Estimated by a model fitted to DFT

formula & space group & case & functional & result \\
\hline
monoclinic hafnium oxide & - & As substituting for O neighboring Y substituting for Hf (AsO–YHf) & estimated HSE06 & association energy (energy cost of separating the pair) for As$_{O}^{3+}$ + Y$_{Hf}^{-}$ ⇌ (As$_{O}$–Y$_{Hf}$)$^{2+}$ 1.04 eV \\
corundum (alumina) & - & Fe substituting for Al neighboring Cr at an interstitial site (Fe$_{Al}$–Cr$_{i}$) & ML-HSE06 & association energy (energy cost of separating the pair) for Fe$_{Al}^{0}$ + Cr$_{i}^{3+}$ ⇌ (Fe$_{Al}$–Cr$_{i}$)$^{3+}$ 0.25 eV \\
4H-silicon carbide & #186 & Te substituting for Si neighboring vanadium substituting for Si & surrogate HSE06 & association energy (energy cost of separating the pair) for neutral pair from neutral constituents 1.24 eV \\
Si (silicon) & - & Te substitutional neighboring Co at an interstitial site (Te$_{Si}$–Co$_{i}$) & estimated HSE06 & association energy (energy cost of separating the pair) for Te$_{Si}^{0}$ + Co$_{i}^{+}$ ⇌ (Te$_{Si}$–Co$_{i}$)$^{+}$ 0.45 eV \\